Estimated by a model fitted to DFT

Q: What does estimated r2SCAN+rVV10 give for P42/nmc Nb4O5(100) on F-43m GaAs(110) (remark: this method failed a lab check: work of separation)?
A: The work of separation is 2.03 J/m².

Task: estimate the estimated r2SCAN+rVV10 result for Pnma SnSe(100) on F-43m TbNiSb(110).
Answer: work of separation 1 J/m²

Q: What does estimated r2SCAN+rVV10 give for cubic NaBr(100) deposited on cubic Ca$_4$Al$_6$O$_{13}$(100)?
A: The work of separation is 0.4 J/m².

Q: What does estimated r2SCAN+rVV10 give for orthorhombic ZrSi$_2$(010) deposited on TiSi$_2$(001) (Cmcm)?
A: The work of separation is 2.78 J/m².

Q: What does estimated r2SCAN+rVV10 give for tetragonal NbRu(110) deposited on orthorhombic IrSi(101)?
A: The work of separation is 4.61 J/m².

Task: estimate the estimated r2SCAN+rVV10 result for rhombohedral Ni$_3$Se$_2$(10$\bar{1}$1) deposited on tetragonal RbAgO(110) (remark: this method failed a lab check: work of separation).
Answer: work of separation 0.4 J/m²

Task: estimate the estimated r2SCAN+rVV10 result for trigonal TiSe$_2$(0001) deposited on tetragonal Sn(100).
Answer: work of separation 0.54 J/m²

Q: What does estimated r2SCAN+rVV10 give for tetragonal AlInAs$_2$(100) [zincblende (110)] deposited on tetragonal SrO$_2$(001)?
A: The work of separation is 1.37 J/m².